According to ML-r2SCAN meta-GGA, Ti4RhN in #15 has a R(550 nm) of 51.4 %.
At the ML-r2SCAN meta-GGA level, SrZnAsCl in #129 shows a largest ωLO among the polar modes of 263 cm^-1.
According to ML-r2SCAN meta-GGA, LiB18N18 in P2/m has a net spin moment of 0.000 μ_B/atom.
According to ML-r²SCAN+U and HSE06, Na2Nb4O11 in Cc has an IR intensity of the most intense mode of 3261 km/mol.